cubic HfB12(100)/olivine-type Ca2GeO4(010) interface / ML-r2SCAN+rVV10 (remark: this method failed a lab check) / work of separation 1.75 J m-2
HY2F8 in C2/m / ML-r2SCAN meta-GGA / hole effective mass 8.0 m0
Ba3SrSb2O9 in P-1, #2 / ML-r2SCAN meta-GGA / static relative permittivity 19.7
bilayer YCrS4 / ML-r2SCAN+rVV10 (remark: this method failed a lab check) / work of separation 0.350 J m-2
AcVO2(SeO3)2 in P21/c, V on Ac's site / ML-r2SCAN with HSE06 band edges (remark: further charges may be stable) / ε(0/-) − Ev 2.58 eV
rhombohedral Al2O3(11-23) grown on rhombohedral KPrO2(0001), fit 2 / ML-r2SCAN+rVV10 with HSE06 band edges (remark: 4f levels left out) / ΔEv (Al2O3 relative to KPrO2) -1.72 eV
Co(0001) on ThO2(110) (fluorite structure) / ML-r2SCAN+rVV10 (remark: this method failed a lab check) / work of separation 1.20 J m-2
LuCuO3 in P212121, #19 / ML-r2SCAN+U (remark: without LO-TO splitting) / maximum zone-center phonon frequency (no LO-TO splitting) 671 cm^-1
HoMnAl in Imma, #74 / ML-r2SCAN meta-GGA (remark: 4f levels left out) / estimated E_gap 0.00 eV
amorphous Si70N30 oxide / ML-r2SCAN with HSE06's shift (remark: a learned potential made the glass; this method failed a lab check) / estimated band gap energy by the Tauc method 5.39 eV
glassy molybdenum-carbon-nitrogen-hydrogen (42 at.% Mo, 25 at.% C, 12 at.% N and 21 at.% H, ρ = 2.464 g/cm³) / ML-r2SCAN+rVV10 (remark: a learned potential made the glass) / tensile modulus 265 GPa
(100) Tm5Bi3 surface in Pnma, #62 / ML-r2SCAN+rVV10 / electron work function 3.38 eV
ScZr5Al2 in Pbam, #55 / ML-r2SCAN meta-GGA / modulus of rigidity 52 GPa
junction between NaTaO3 and PbZr0.25Sn0.75O3 on CaZr0.75Ti0.25O3(001) / an ML model of a dielectric-dependent hybrid with spin–orbit coupling (remark: this method failed a lab check) / ΔEv (NaTaO3 relative to PbZr0.25Sn0.75O3) -0.78 eV
UZrC2 in P4/mmm, #123 / ML-GGA-PBEsol / modulus of rigidity 118 GPa
InSnTaO6 in P42nm, (110) surface / ML-r2SCAN meta-GGA / VBM depth below vacuum 7.48 eV
Ta11Nb9Fe2Co6 in P-3m1, #164 / ML-r2SCAN meta-GGA / plasma energy 2.51 eV
glassy lutetium-germanium-selenium (43 at.% Lu, 5 at.% Ge and 52 at.% Se) / ML-r2SCAN with HSE06's shift (remark: a learned potential made the glass; this method failed a lab check) / estimated band gap energy by the Tauc method 2.41 eV
VPd3 on a GaAs(110) substrate / ML-r2SCAN meta-GGA / γ_int 0.31 J m-2
glassy Mg19.6Al16.6Si6.4O57.4 / an ML model of a learned potential / ρ_mass 2.80 g cm⁻³
Cs2KGdZr2Cl14 in C2/c, #15 / ML-r2SCAN+rVV10 / hole effective mass 8.7 m0
(22-1) V3Sb4 surface in C2/m, #12 / ML-r2SCAN meta-GGA / surface energy γ 0.87 J m-2
(011) LiCo2VO6 surface in Cmc21, #36 / ML-r2SCAN+U / VBM depth below vacuum 6.42 eV
glassy Te23.6Mg8.1Ga5.2O63.1 / ML-r2SCAN+rVV10 (remark: a learned potential made the glass) / formation energy E_f -1.53 eV atom⁻¹
(100) SiBrCl surface in Cmcm, #63 / ML-r2SCAN+rVV10 / surface energy γ 0.08 J m-2
Li2TiS3 in C2/m, #12 / ML-r2SCAN meta-GGA / clamped-ion dielectric permittivity ε(∞) 9.1
LiMnSb2Cl5 in Cmc21, #36 / ML-r2SCAN+U+rVV10 / estimated E_gap 1.77 eV
glassy Ta21.7Si6.8Ti1.2O70.3 / ML-r2SCAN meta-GGA (remark: a learned potential made the glass) / energy of formation -2.90 eV atom⁻¹
PtGa2 on an AlN(000-1) substrate / ML-r2SCAN meta-GGA / γ_int 1.88 J m-2
Ag2GaBSe4 in I-4, #82, neutral silver vacancy (VAg), Ag-rich / ML-r2SCAN meta-GGA / defect formation energy 0.41 eV
NaSbO3/KTa0.5Sb0.5O3 on GdScO3(001) / an ML model of a dielectric-dependent hybrid with spin–orbit coupling (remark: this method failed a lab check) / ΔEv (NaSbO3 relative to KTa0.5Sb0.5O3) -0.13 eV
Ti4V2B16MoRu in Pmc21, #26 / ML-r2SCAN meta-GGA / plasma energy 3.40 eV